Machine-learning estimates, not calculations

When tetragonal V₃B₂(100)/orthorhombic PtSi(011) is calculated with ML-r2SCAN+rVV10, the work of separation is 4.48 J/m².

We ran ML-r2SCAN+rVV10 on CsCl-type VTc(110)/cubic ScAl₃(110) and found that its work of separation is 4.19 J/m².

We ran ML-r2SCAN+rVV10 on P6/mmm BaAg5(0001) on P63/mmc V2AlC(0001) and found that its work of separation is 3.08 J/m².

When Pm-3m Ti3AlN(110) on I41md TaAs(101) is calculated with ML-r2SCAN+rVV10, the work of separation is 3.84 J/m².